# Approximate values from a learned model

[ML-r²SCAN] Zr2Ge3Si (C2221): mean linear CTE at 300 K = 11.0 ×10⁻⁶ K⁻¹
[ML-r²SCAN] Cd7Ge16Bi (C2/c): mean linear CTE at 300 K = 9.8 ×10⁻⁶ K⁻¹